# Machine-learning estimates for real and hypothetical materials (not first-principles results)

Ga4 O14 Pd1 Sm1 V2 [P1], substitutional F impurity at the O site, growth conditions most conducive to defect formation
functional: ML-r2SCAN with HSE06 band edges
remark: further charges may be stable
ΔH_f (E_F = E_VBM + E_g/2): 0.30 eV

As5 Cd2 La2 P3 Si2 [C2/c], substitutional Zn impurity at the Si site, growth conditions most conducive to defect formation
functional: ML-r2SCAN with HSE06 band edges
remark: further charges may be stable
ΔH_f (E_F = E_VBM + E_g/2): 0.83 eV